Estimated by a model fitted to DFT

Crystal; Method; Work of interfacial separation [J/m2]
P3121 IrGe4(10-10) on I4/mcm Ni2B(101); ML-predicted r2SCAN+rVV10; 3.03